{"compound": "Ba(110)–MgF2(100) interface", "method": "ML-r2SCAN+rVV10 with HSE06 band edges", "electron barrier [eV]": 1.09}
{"compound": "AgCrHfO2S2(1 1 1) surface", "space_group": "P4122", "method": "ML-r2SCAN meta-GGA", "ionization potential [eV]": 5.24}
{"compound": "Sc4TaMn3Al3Pt3", "space_group": "P4/mmm", "method": "ML-r2SCAN meta-GGA", "estimated band gap [eV]": 0.00}
{"compound": "Al0.75Si0.25O0.75N0.59 glass", "method": "ML-r2SCAN+rVV10", "remark": "a learned potential made the glass", "formation energy [eV/atom]": -2.27}
{"compound": "ZrRu(100)/cubic C(100) Schottky contact", "method": "ML-r2SCAN+rVV10 with HSE06 band edges", "remark": "this method failed a lab check", "electron barrier [eV]": 4.27}
{"compound": "P-3m1 HfS2(0001) on Pnma SrZnO2(001)", "method": "ML-r2SCAN+rVV10 with HSE06 band edges", "valence offset (film less substrate) [eV]": 0.02}
{"compound": "RbCrIO6(1 0 0) surface", "space_group": "C2", "method": "ML-r2SCAN meta-GGA", "surface energy [J/m2]": 0.39}
{"compound": "Y3Zn2Cu4Si4Au2", "space_group": "Cm", "method": "ML-r2SCAN, quasi-harmonic to first order", "mean linear thermal expansion at 300 K by r2SCAN [10⁻⁶/K]": 13.5}
{"compound": "Ir(111) on Si2N2O(110) (sinoite structure)", "method": "ML-r2SCAN+rVV10 with HSE06 band edges", "electron barrier [eV]": 4.56}
{"compound": "V(110)–CaWO4(001) interface", "method": "ML-r2SCAN+rVV10 with HSE06 band edges", "electron barrier [eV]": 1.13}
{"compound": "Sr3As4Sb4", "space_group": "I-43m", "method": "ML-r2SCAN meta-GGA", "shear modulus [GPa]": 12.8}
{"compound": "BaRu3O9", "space_group": "P21/m", "method": "ML-r2SCAN meta-GGA", "formation energy [eV/atom]": -1.38}
{"compound": "BaVSi2O7", "space_group": "Cmcm", "method": "ML-r2SCAN+U and HSE06", "static dielectric constant": 7.5}
{"compound": "Sr4CaO5", "space_group": "I4/m", "method": "ML-r2SCAN meta-GGA", "hole mass [m_e]": 1.58}
{"compound": "Re(10-10)/SrO(100) Schottky contact", "method": "ML-r2SCAN+rVV10 with HSE06 band edges", "remark": "this method failed a lab check", "electron barrier [eV]": 1.21}
{"compound": "SiO2–MgO–La2O3 glass (82.1 mol% SiO2, 12.6 mol% MgO, 5.3 mol% La2O3)", "method": "ML-HSE06 hybrid DFT", "remark": "a learned potential made the glass", "estimated gap with tail states [eV]": 5.70}
{"compound": "HfO2/crystalline Nb3TiN4 interface, with 4.5 interfacial O atoms per nm²", "method": "ML-r2SCAN meta-GGA", "remark": "a learned potential made the glass", "unrelaxed work of separation [J/m²]": 4.40}
{"compound": "In2TeS4", "space_group": "Pnna", "method": "ML-r2SCAN+rVV10", "hole mass [m_e]": 1.96}
{"compound": "crystalline NbZrC2 on amorphous HfSiO4", "method": "ML-r2SCAN meta-GGA", "remark": "a learned potential made the glass", "unrelaxed work of separation [J/m²]": 1.18}
{"compound": "K7LaIrTa7O24", "space_group": "R3m", "method": "ML-r2SCAN meta-GGA", "electron effective mass [m_e]": 0.66}
{"compound": "Zr7Fe8Co28Ir4Ru", "space_group": "F-43m", "method": "ML-r2SCAN meta-GGA", "estimated band gap [eV]": 0.00}
{"compound": "Rb2Cr2NpSe6", "space_group": "C2/m", "method": "ML-r2SCAN meta-GGA", "hole mass [m_e]": 4.0}
{"compound": "AgC2N3", "space_group": "P3121", "method": "ML-r2SCAN and r2SCAN+rVV10", "static dielectric constant": 7.1}
{"compound": "Ga2Te5(101) with a TiB2(0001) overlayer", "method": "ML-r2SCAN+rVV10", "remark": "this method failed a lab check", "work of separation [J/m²]": 3.17}